Estimates from a network trained on simulations for known or invented materials (not simulated directly):

ML-r2SCAN+D3 run on Ga–Si–Se–S glass (9 at.% Ga, 6 at.% Si, 24 at.% Se and 61 at.% S) (remark: a learned potential made the glass) finished: E_form = -0.2 eV per atom
ML-r2SCAN with HSE06 band edges run on Ca5Au3/Si (111) (remark: this method failed a lab check) finished: Schottky barrier height for electrons = 0.5 eV
ML-DFT-r2SCAN run on calcium zirconium borate (R-3), neutral V(O), O-rich finished: formation enthalpy = 6.8 eV
ML-DFT-r2SCAN run on calcium metagermanate (R-3), neutral V(O), O-rich finished: formation enthalpy = 5.1 eV